Output of a DFT surrogate for materials that may not exist.

HfZr$_{2}$O (Pnna, #52), (1 1 2) face by ML-r2SCAN+rVV10 → surface energy σ 2.16 J m⁻²
a-Ge$_{43}$Si$_{38}$As$_{19}$ by ML-r2SCAN+rVV10 (remark: a learned potential made the glass) → density 4.46 g/cm^3